Properties predicted by machine learning for materials that may not exist (not first-principles results)

With ML-r2SCAN, we obtain for a (01-1)-oriented triclinic InLiS5Zn3 surface in P1 a specific surface energy of 0.5 J/m^2.

Calculations on KBeAs in P-6m2 (at 300 K) with ML-r²SCAN+rVV10 yield a lattice thermal conductivity without isotope scattering of 13 W/m·K.

With ML-r²SCAN with HSE06 band edges, we obtain for Cu2Sb on 3C-SiC(001) (remark: this method failed a lab check) an electron Schottky barrier of 0.4 eV.

With ML-r²SCAN+rVV10, we obtain for amorphous Hf54Si28Al18 oxynitride with 38% N (remark: a learned potential made the glass) a mass density of 7.0 g cm⁻³.

Calculations on amorphous As57Dy43 oxide with an ML model of a learned potential yield a mass density of 4.9 g cm⁻³.

With ML-r2SCAN, we obtain for Ga5Al15O26 in R-3m an effective hole mass of 4 m₀.

Calculations on cubic C3Sc4 in I-43d (temperature: 300) with ML-r2SCAN yield a mean κ_lat at room temperature with no phonon–isotope scattering (r2SCAN phonon BTE) of 11 W/m·K.

Calculations on non-crystalline BaO–Al2O3–ZrO2 (43.1 mol% BaO, 19.8 mol% Al2O3, 37.1 mol% ZrO2) with ML-r²SCAN+rVV10 (remark: a learned potential made the glass) yield a mass density of 4.7 g cm⁻³.